Estimates from a network trained on simulations (not first-principles results)

According to ML-r²SCAN+U, orthorhombic YFe3(LaO3)4 in Pmn2_1 has a largest sphere-integrated spin magnetic moment of 3.96 μB.
At the ML-r²SCAN+rVV10 level, monoclinic C12H8MnN2O4 in C2/c shows a largest sphere-integrated spin magnetic moment of 4.21 μB.
At the ML-r²SCAN+U level, orthorhombic NiLuAlO4 in Imma shows a largest sphere-integrated spin magnetic moment of 1.70 μB.
At the ML-r²SCAN level, rhombohedral Zr10Al2In2GaFe in R-3m shows a largest sphere-integrated spin magnetic moment of 2.14 μB.
According to ML-r²SCAN+U, Mn3YV4O12 in Pm has a largest sphere-integrated spin magnetic moment of 4.10 μB.
According to ML-r²SCAN, tetragonal CrRh5Sn4 in P4/mmm has a largest sphere-integrated spin magnetic moment of 3.30 μB.
According to ML-r²SCAN, monoclinic FeNi4Sn in C2/m has a largest sphere-integrated spin magnetic moment of 3.03 μB.
According to ML-r²SCAN+U, monoclinic MnTi(PO4)2 in P2_1/m has a largest sphere-integrated spin magnetic moment of 4.24 μB.